Read every value below as a machine-learned estimate of what the stated method would give, not as a calculation or measurement. Some random noise has been added.

If ML-estimated r2SCAN is used for one As atom in place of a host Si atom at the Si(111) face beneath a layer of Nb3Ga (relaxed from COD 1522559) (remark: an idealized interface), the resulting segregation energy is -0.7 eV.
For one Li atom in an interstitial position at the interface between NbGe2 and Si(110) (remark: an idealized interface), the interface segregation energy expected from ML-estimated r2SCAN is -1.1 eV.
For the best-site segregation energy (interface minus semiconductor interior) of As occupying one Si site at the TiSi/SiGe(110) interface (remark: an idealized interface), ML-estimated r2SCAN yields -1.24 eV.
ML-estimated r2SCAN minimum segregation energy (interface minus semiconductor interior, at the most favourable site) for substitutional In on the Si site where LaB6 (relaxed from COD 2104747) meets Si(111) (remark: an idealized interface): -1.44 eV.
What does ML-estimated r2SCAN give for the dopant segregation energy (positive if the dopant prefers the semiconductor interior to every interface site) of the Zn_i defect at the interface that Si3Ge(001) forms with HfO2 (remark: an idealized interface; a learned potential made the glass)? -1.9 eV.
For an interface between Cd and Si(110) containing an extra W atom between lattice sites (remark: an idealized interface), the segregation energy (energy change on moving the dopant from inside the semiconductor to its most stable interface site) at the ML-estimated r2SCAN level of theory is -1.0 eV.
For In substituting for Ge at the boundary between Ge(110) and a film of Ti5Si3 (Mn5Si3 type) (remark: an idealized interface), ML-estimated r2SCAN gives the interfacial dopant segregation energy as about -1.0 eV.
For the segregation energy (dopant energy at the best interface site minus that inside the semiconductor) of an extra N atom between lattice sites at an interface site in the Hf5Si3/SiGe(110) stack (remark: an idealized interface), ML-estimated r2SCAN yields about -2.37 eV.
[ML-estimated r2SCAN] The interface segregation energy (lowest-energy interface site minus semiconductor bulk site) for the Mg-on-Si substitution placed at the Mo (bcc)-on-Si(100) interface (remark: an idealized interface) is -2.5 eV.
Note that the ML-estimated r2SCAN interfacial segregation energy for interstitial vanadium at the interface of W5Si3 on Si(111) (remark: an idealized interface) is -2.8 eV.
Modelling the Sc0.6La0.4O1.5/Si(100) heterointerface hosting interstitial F (remark: an idealized interface; a learned potential made the glass) with ML-estimated r2SCAN, one finds that the dopant segregation energy is -1.6 eV.
The ML-estimated r2SCAN data give the segregation energy (best interface site versus semiconductor bulk, negative values favour pile-up) for an interface between Er5Si3 and Si(100) containing Ni at an interstitial site (remark: an idealized interface) as -1.51 eV.
For reference, the ML-estimated r2SCAN interfacial segregation energy for the N interstitial at the interface that Si(100) forms with Sb (remark: an idealized interface) is about -0.4 eV.
